Estimated by a model fitted to DFT

## zinc-blende Si$_{0.5}$Ge$_{0.5}$, nitrogen–carbon complex (N$_\text{Si}$–C$_\text{Ge}$), alloy with ordered site occupancy
surrogate HSE06 results
remark: shallow levels aren't counted
E$_{c}$ − ε(−1/−2): 0.04 eV

## anatase (titanium(IV) oxide), yttrium–strontium complex (Y$_\text{Ti}$–Sr$_\text{Ti}$)
ML-predicted HSE06 results
remark: shallow levels aren't counted
donor ionization energy (+1/0): 2.74 eV

## wurtzite beryllium monoxide, vacancy–phosphorus complex (V$_\text{Be}$–P$_\text{O}$)
ML-estimated HSE06 results
remark: shallow levels aren't counted
E$_{c}$ − ε(−1/−2): 4.57 eV

## β-Ga2O3 (space group C2/m), Mo on Ga's site next to N on O's site
ML-predicted HSE06 results
remark: shallow levels aren't counted
donor ionization energy (+1/0): 1.57 eV

## diamond cubic Si (space group Fd-3m), interstitial Li next to interstitial N
ML-predicted HSE06 results
remark: shallow levels aren't counted
donor ionization energy (+1/0): 0.97 eV

## HfO2 (space group Pca21), Al on Hf's site next to Se on O's site
estimated HSE06 results
remark: shallow levels aren't counted
E$_{c}$ − ε(+5/+3): 4.92 eV

## baddeleyite (zirconium(IV) oxide), magnesium–iron complex (Mg$_\text{Zr}$–Fe$_\text{Zr}$)
estimated HSE06 results
remark: shallow levels aren't counted
E$_{c}$ − ε(−1/−3): 3.4 eV

## CaF2 (space group Fm-3m), Mo on Ca's site next to N on F's site
ML-predicted HSE06 results
remark: shallow levels aren't counted
E$_{c}$ − ε(+3/+2): 7.73 eV

## wurtzite gallium mononitride (space group P6$_{3}$mc), fluorine–yttrium complex (F$_\text{i}$–Y$_\text{Ga}$)
ML-HSE06 results
remark: shallow levels aren't counted
E$_{c}$ − ε(0/−1): 2.57 eV

## C-type yttrium sesquioxide, sodium–silicon complex (Na$_\text{i}$–Si$_\text{Y}$)
ML-HSE06 results
remark: shallow levels aren't counted
E$_{c}$ − ε(+3/+2): 5.23 eV

## wurtzite aluminium nitride (space group P6$_{3}$mc), arsenic–arsenic complex (As$_\text{N}$–As$_\text{N}$)
surrogate HSE06 results
remark: shallow levels aren't counted
E$_{c}$ − ε(+3/+2): 5.31 eV

## sapphire (aluminum(III) oxide), cobalt–antimony complex (Co$_\text{i}$–Sb$_\text{Al}$)
estimated HSE06 results
remark: shallow levels aren't counted
E$_{c}$ − ε(−1/−2): 0.84 eV

## 2H-tungsten(IV) sulfide, fluorine–germanium complex (F$_\text{i}$–Ge$_\text{W}$)
surrogate HSE06 results
remark: shallow levels aren't counted
E$_{c}$ − ε(−2/−3): 0.37 eV

## sinoite (disilicon dinitride oxide), selenium–sulfur complex (Se$_\text{O}$–S$_\text{N}$)
ML-predicted HSE06 results
remark: shallow levels aren't counted
E$_{c}$ − ε(+2/+1): 6.19 eV

## InGaZnO$_{4}$ (indium gallium zinc oxide) (space group P2/m), strontium–aluminum complex (Sr$_\text{Ga}$–Al$_\text{Ga}$), alloy with ordered site occupancy
ML-HSE06 results
remark: shallow levels aren't counted
donor ionization energy (+1/0): 2.56 eV

## ordered Hf$_{0.5}$Zr$_{0.5}$O$_{2}$ (space group Pc), gallium–calcium complex (Ga$_\text{Zr}$–Ca$_\text{Zr}$), alloy with ordered site occupancy
estimated HSE06 results
remark: shallow levels aren't counted
E$_{c}$ − ε(0/−1): 4.61 eV

## 2H-moly disulfide, magnesium–lanthanum complex (Mg$_\text{Mo}$–La$_\text{Mo}$)
ML-predicted HSE06 results
remark: shallow levels aren't counted
donor ionization energy (+1/0): 1.36 eV

## BN (boron nitride) (space group F$\bar{4}$3m), silicon–nickel complex (Si$_\text{B}$–Ni$_\text{B}$)
ML-estimated HSE06 results
remark: shallow levels aren't counted
E$_{c}$ − ε(−1/−2): 0.88 eV

## diamond-cubic Ge (space group Fd-3m), Te on Ge's site next to interstitial C
ML-predicted HSE06 results
remark: shallow levels aren't counted
E$_{c}$ − ε(+2/+1): 0.55 eV

## β-trisilicon tetranitride (space group P6$_{3}$/m), vacancy–lanthanum complex (V$_\text{N}$–La$_\text{Si}$)
ML-HSE06 results
remark: shallow levels aren't counted
E$_{c}$ − ε(0/−1): 2.32 eV

## 2H-tungsten(IV) selenide, selenium–fluorine complex (Se$_\text{i}$–F$_\text{Se}$)
surrogate HSE06 results
remark: shallow levels aren't counted
E$_{c}$ − ε(0/−1): 0.34 eV

## bixbyite diindium trioxide, oxygen–vacancy complex (O$_\text{i}$–V$_\text{In}$)
ML-estimated HSE06 results
remark: shallow levels aren't counted
E$_{c}$ − ε(+2/+1): 1.93 eV

## rhombohedral LaAlO3 (space group R-3c), Ge on Al's site next to Mg on Al's site
ML-HSE06 results
remark: shallow levels aren't counted
E$_{c}$ − ε(0/−1): 0.2 eV

## rutile germanium(IV) oxide (space group P4$_{2}$/mnm), iron–iodine complex (Fe$_\text{i}$–I$_\text{O}$)
estimated HSE06 results
remark: shallow levels aren't counted
E$_{c}$ − ε(+4/+3): 3.44 eV